# Machine-learning estimates

Q: What does ML-r2SCAN meta-GGA give for LiAlSi4O10 (R-3)?
A: The effective mass of holes is 8.3 m_0.

Task: estimate the ML-r2SCAN+U result for Sr2Mn16InO22 (C2/m).
Answer: effective mass of holes 4.6 m_0

Q: What does ML-HSE06 with spin-orbit coupling where it matters, averaged at 300 K, over all directions give for LiMg2ScReN5 (I-4)?
A: The average hole effective mass (HSE06) is 2.61 m_0.

Q: What does ML-r2SCAN+rVV10 give for V2Mo2O11 (P1)?
A: The effective mass of holes is 3.7 m_0.

Task: estimate the ML-r2SCAN+rVV10 result for Cs2Fr3AuP2 (P6_3/mmc).
Answer: effective mass of holes 1.18 m_0

Task: estimate the ML-r2SCAN+U result for Na5FeCoF10 (P1).
Answer: effective mass of holes 39 m_0

Task: estimate the ML-r2SCAN meta-GGA result for ZnH2P2O7 (C2/c).
Answer: effective mass of holes 4.9 m_0

Q: What does ML-r2SCAN meta-GGA give for Ba2SnO3S (R3c)?
A: The effective mass of holes is 2.07 m_0.

Task: estimate the ML-r2SCAN+rVV10 result for P8H36C4N18O9 (Pm).
Answer: effective mass of holes 7.4 m_0

Task: estimate the ML-r2SCAN meta-GGA result for lutetium dititanate (P2_1).
Answer: effective mass of holes 5.6 m_0

Task: estimate the ML-r2SCAN meta-GGA result for Sr2CaGe2O7 (P-421m).
Answer: effective mass of holes 7.2 m_0

Task: estimate the ML-r2SCAN+U result for Na2UMoO6 (P2_1/c).
Answer: effective mass of holes 2.45 m_0

Q: What does ML-r2SCAN+rVV10 give for TaIn2HgBiS8 (P-1)?
A: The effective mass of holes is 1.66 m_0.

Q: What does ML-r2SCAN+rVV10 give for USe2I2 (C2/m)?
A: The effective mass of holes is 7.9 m_0.

Q: What does ML-r2SCAN+rVV10 give for BaSrSeF2 (P4mm)?
A: The effective mass of holes is 1.70 m_0.

Q: What does ML-r2SCAN+U give for KTeAl2(PO4)3·2H2O (C2/c)?
A: The effective mass of holes is 7.2 m_0.